Machine-learning estimates, not calculations

wurtzite AlN, complex of a Fe_Al substitution and substitutional lithium on the aluminum sublattice; estimated HSE06; binding energy (positive if they attract) (Fe_Al(0) + Li_Al(+1) → Fe_Al–Li_Al(+1)) 0.42 eV
rutile SnO2, Hf(i) in the +2 charge state; estimated r2SCAN; migration barrier 1.82 eV
zinc-blende ZnSe in F-43m, vacant Se site beside a Mn_Zn substitution; ML-HSE06; binding energy of the pair in charge state -1 0.71 eV
In2O3, -1 state of diffusing N interstitials, bixbyite; ML-predicted r2SCAN; migration energy 1.82 eV
bulk 2H-MoS2, 1NN complex of an extra Cr atom between lattice sites with interstitial H; surrogate HSE06 (remark: shallow levels aren't counted); ε(+1/0) above the valence band maximum 1.29 eV
θ-Al2O3, Lu_Al-Nb_Al complex; estimated HSE06; association energy for Lu_Al(0) + Nb_Al(+2) → Lu_Al–Nb_Al(+2) 0.12 eV
wurtzite ZnO, O on Zn's site next to S on O's site; ML-predicted HSE06; binding energy (positive if they attract) (O_Zn(-1) + S_O(0) → O_Zn–S_O(-1)) 1.8 eV
ZnTe, Sb(i) in charge state +1, zinc-blende; ML-r2SCAN; kinetic barrier to long-range diffusion 0.6 eV
monoclinic HfO2, Y on Hf's site next to interstitial Cr; surrogate HSE06 (remark: shallow levels aren't counted); transition level above valence band (+3/+2) 1.31 eV
Ag, Zr_Ag-V_Ag pair, fcc; ML-predicted r2SCAN; migration barrier 0.73 eV
monoclinic ZrO2, phosphorus in place of one zirconium atom paired with a scandium atom occupying a zirconium site; surrogate HSE06; pair binding energy (P_Zr(-1) + Sc_Zr(-1) → P_Zr–Sc_Zr(-2)) 0.02 eV
α-quartz SiO2, V_Si vacancy paired with a N_i interstitial; ML-HSE06 (remark: shallow levels aren't counted); transition level above valence band (-2/-3) 5.75 eV
zinc-blende InP in F-43m, nearest-neighbour pair of the Ge_In substitutional defect and Se occupying one P site; ML-HSE06; binding energy (positive if they attract) (Ge_In(+1) + Se_P(+1) → Ge_In–Se_P(+2)) -0.52 eV
wurtzite BeO, gallium substituting for oxygen beside substitutional arsenic on the oxygen sublattice; surrogate HSE06 (remark: shallow levels aren't counted); thermodynamic -1/-2 level above the valence band 5.4 eV
rhombohedral LiTaO3, Cd_int with charge 0; ML-r2SCAN; activation energy for migration 0.81 eV
rutile GeO2, C on Ge's site next to a vacancy of Ge; ML-estimated HSE06 (remark: shallow levels aren't counted); ε(+2/+1) referenced to the valence band edge 0 eV